Estimates for ideal, clean interfaces

Ag3Sn(001) (Pmmn)/lithium(100) (Im-3m) stack | ML-predicted r²SCAN+rVV10 | work of separation: 1.69 J/m²
tantalum(110)–rhombohedral perovskite-structured lanthanum aluminate (10−10) interface | ML-predicted r²SCAN+rVV10 (remark: this method failed a lab check: a work of adhesion's change between two substrates) | work of separation: 1.88 J/m²
YZn(110) (Pm-3m)/PdCoO2(01-12) (R-3m) stack | ML-predicted r²SCAN+rVV10 | work of separation: 3.23 J/m²
silver(110) (Fm-3m)/trinickel diselenide (01-12) (R32) stack | ML-predicted r²SCAN+rVV10 | work of separation: 1.14 J/m²